Estimates from a network trained on simulations for possibly hypothetical materials:

* monolayer PdSe2 on Cu(110): ML-r2SCAN+rVV10 with HSE06 band edges (remark: this method failed a lab check) n-type Schottky barrier height 0.87 eV
* ML SnO/RuAl(110): ML-r2SCAN+rVV10 with HSE06 band edges (remark: this method failed a lab check) n-type Schottky barrier height 1.87 eV
* ML SnSe/1T-TaS2: ML-r2SCAN+rVV10 with HSE06 band edges (remark: this method failed a lab check) n-type Schottky barrier height 1.49 eV
* monolayer α-In2Se3 (octahedral In down) on Cu(100): ML-r2SCAN+rVV10 with HSE06 band edges (remark: this method failed a lab check) n-type Schottky barrier height -0.44 eV
* ML antimonene/Pb(100): ML-r2SCAN+rVV10 with HSE06 band edges (remark: this method failed a lab check) n-type Schottky barrier height 0.68 eV
* monolayer ZrS2 on Ni(100): ML-r2SCAN+rVV10 with HSE06 band edges (remark: this method failed a lab check) n-type Schottky barrier height 0.54 eV
* ML GeS/Mo(110): ML-r2SCAN+rVV10 with HSE06 band edges (remark: this method failed a lab check) n-type Schottky barrier height 1.04 eV
* ML BiOBr/Au(110): ML-r2SCAN+rVV10 with HSE06 band edges (remark: this method failed a lab check) n-type Schottky barrier height -0.28 eV
* ML PbI2/Ag(110): ML-r2SCAN+rVV10 with HSE06 band edges (remark: this method failed a lab check) n-type Schottky barrier height -0.26 eV
* ML MoS2/Sb(01-12): ML-r2SCAN+rVV10 with HSE06 band edges (remark: this method failed a lab check) n-type Schottky barrier height 0.33 eV
* monolayer MoS2 on CoSi2(111): ML-r2SCAN+rVV10 with HSE06 band edges (remark: this method failed a lab check) n-type Schottky barrier height 0.98 eV
* ML BiOI/TiTe2: ML-r2SCAN+rVV10 with HSE06 band edges (remark: this method failed a lab check) n-type Schottky barrier height 0.18 eV
* monolayer PdSe2 on Rh(111): ML-r2SCAN+rVV10 with HSE06 band edges (remark: this method failed a lab check) n-type Schottky barrier height 1.02 eV
* ML SnSe/Au(100): ML-r2SCAN+rVV10 with HSE06 band edges (remark: this method failed a lab check) n-type Schottky barrier height 0.85 eV
* ML BiOI/NbN(100): ML-r2SCAN+rVV10 with HSE06 band edges (remark: this method failed a lab check) n-type Schottky barrier height -0.77 eV
* ML MoSe2/IrTe2: ML-r2SCAN+rVV10 with HSE06 band edges (remark: this method failed a lab check) n-type Schottky barrier height 0.98 eV
* ML MoSi2N4/Pb(111): ML-r2SCAN+rVV10 with HSE06 band edges (remark: this method failed a lab check) n-type Schottky barrier height 0.11 eV
* ML MoSSe (S side down)/Al(100): ML-r2SCAN+rVV10 with HSE06 band edges (remark: this method failed a lab check) n-type Schottky barrier height 0.39 eV
* ML GeSe/ZrC(100): ML-r2SCAN+rVV10 with HSE06 band edges (remark: this method failed a lab check) n-type Schottky barrier height 1.08 eV
* ML PdSe2/Os(10-10): ML-r2SCAN+rVV10 with HSE06 band edges (remark: this method failed a lab check) n-type Schottky barrier height 1.18 eV
* ML GaS/NbC(100): ML-r2SCAN+rVV10 with HSE06 band edges (remark: this method failed a lab check) n-type Schottky barrier height 0.29 eV
* ML PtTe2/Os(0001): ML-r2SCAN+rVV10 with HSE06 band edges (remark: this method failed a lab check) n-type Schottky barrier height 1.02 eV
* monolayer h-BN on Ti2CCl2: ML-r2SCAN+rVV10 with HSE06 band edges (remark: this method failed a lab check) n-type Schottky barrier height 3.68 eV
* ML ZrSe2/Os(0001): ML-r2SCAN+rVV10 with HSE06 band edges (remark: this method failed a lab check) n-type Schottky barrier height 0.39 eV
* monolayer WSi2N4 on WSi2(110): ML-r2SCAN+rVV10 with HSE06 band edges (remark: this method failed a lab check) n-type Schottky barrier height 0.98 eV
* ML PdSe2/NiAl(110): ML-r2SCAN+rVV10 with HSE06 band edges (remark: this method failed a lab check) n-type Schottky barrier height 1.02 eV
* ML Bi2Se3/Al(110): ML-r2SCAN+rVV10 with HSE06 band edges (remark: this method failed a lab check) n-type Schottky barrier height -0.85 eV
* ML BiOBr/Ni(111): ML-r2SCAN+rVV10 with HSE06 band edges (remark: this method failed a lab check) n-type Schottky barrier height -0.49 eV
* ML MoTe2/Pb(111): ML-r2SCAN+rVV10 with HSE06 band edges (remark: this method failed a lab check) n-type Schottky barrier height 0.44 eV
* ML MoS2/WSi2(110): ML-r2SCAN+rVV10 with HSE06 band edges (remark: this method failed a lab check) n-type Schottky barrier height 0.50 eV
* ML α-In2Se3 (octahedral In down)/NbS2: ML-r2SCAN+rVV10 with HSE06 band edges (remark: this method failed a lab check) n-type Schottky barrier height 0.71 eV
* ML h-BN/HfTe2: ML-r2SCAN+rVV10 with HSE06 band edges (remark: this method failed a lab check) n-type Schottky barrier height 3.75 eV